Surrogate-model predictions

Compound  Space group  System  Functional  Remark  Result
CuAu-I ordered InGaAs₂  P4̄m2  hafnium–vacancy complex (Hf_In–V_In), ordered alloy  ML-predicted HSE06  -  pair binding energy for Hf_In⁺¹ + V_In⁻² + e⁻ ⇌ (Hf_In–V_In)⁻² (isolated defects minus complex) 0.77 eV
ferroelectric orthorhombic hafnium(IV) oxide  -  tantalum–titanium complex (Ta_Hf–Ti_Hf)  ML-HSE06  shallow levels aren't counted  (−2/−1) defect level above the top of the valence band 5.21 eV
carbon  Fd3̄m  hafnium–sodium complex (Hf_C–Naᵢ)  ML-estimated HSE06  -  pair binding energy for p-type limit, EF = Ev (isolated defects minus complex) -0.04 eV
α-Al2O3  R-3c  Cl on O's site next to interstitial Co  surrogate HSE06  shallow levels aren't counted  acceptor ionization energy (−1/0) 7.91 eV
zinc monoxide  P6₃mc  niobium interstitial migration, wurtzite, charge state +1  estimated r2SCAN  -  migration barrier 0.92 eV
calcium difluoride  Fm3̄m  vacancy-assisted diffusion of substitutional sulfur on fluorine sites, fluorite-type, charge state -2  ML-estimated r2SCAN  -  migration barrier 2.91 eV
α-quartz SiO2  P3221  interstitial K next to interstitial Li  surrogate HSE06  -  pair binding energy for Kᵢ⁺¹ + Liᵢ⁺¹ ⇌ (Kᵢ–Liᵢ)⁺² (isolated defects minus complex) -1.02 eV
indium gallium zinc oxide  P2/m  zinc–vacancy complex (Zn_Ga–V_Zn), ordered alloy  estimated HSE06  -  pair binding energy for p-type limit, EF = Ev (isolated defects minus complex) 0.71 eV
wurtzite gallium mononitride  P6₃mc  yttrium–cobalt complex (Y_Ga–Coᵢ)  surrogate HSE06  -  pair binding energy for neutral pair from neutral constituents (isolated defects minus complex) 0.23 eV
bromellite (beryllium monoxide)  -  phosphorus–nitrogen complex (P_O–Nᵢ)  surrogate HSE06  -  pair binding energy for neutral pair from neutral constituents (isolated defects minus complex) 3.07 eV
tetragonal rutile tin(IV) oxide  -  manganese–niobium complex (Mn_Sn–Nb_Sn)  ML-estimated HSE06  -  pair binding energy for neutral pair from neutral constituents (isolated defects minus complex) 1.23 eV
2H-tungsten(IV) selenide  P6₃/mmc  aluminum–cobalt complex (Al_W–Coᵢ)  surrogate HSE06  -  pair binding energy for n-type limit, EF = Ec (isolated defects minus complex) 1.33 eV
β-gallium sesquioxide  C2/m  tin–carbon complex (Sn_Ga–Cᵢ)  estimated HSE06  shallow levels aren't counted  (+1/+2) defect level above the top of the valence band 2.82 eV
Y2O3  Ia-3  Co migration by the interstitial mechanism, bixbyite, charge +3  ML-predicted r2SCAN  -  migration barrier 1.64 eV
rhombohedral LaAlO3  R-3c  Li on Al's site next to Sr on La's site  ML-HSE06  -  pair binding energy for Li_Al⁻¹ + Sr_La⁻¹ ⇌ (Li_Al–Sr_La)⁻² (isolated defects minus complex) -0.04 eV
lanthanum sesquioxide  P3̄m1  vacancy-assisted diffusion of substitutional bromine on oxygen sites, hexagonal, charge state +3  ML-predicted r2SCAN  -  migration barrier 1.56 eV